| Compound | Space group | Functional | Remark | Result |
|---|---|---|---|---|
| CuRb2NiF6 | P2_1/c | ML-r2SCAN+U | - | electron effective mass m* 9.0 m₀ |
| α2-Ti3Al(10-10) covered by fluorite-type NiSi2(110) | - | ML-r2SCAN+rVV10 | this method failed a lab check | W_sep 3.76 J/m² |